Surrogate-model predictions for known or invented materials (not simulated directly).

| Compound | Space group | Theory | Valence spin splitting coefficient α [eV Å] |
|---|---|---|---|
| AlCuGeSe<sub>4</sub> | #82 | ML-r2SCAN + spin-orbit coupling | 0.0874 |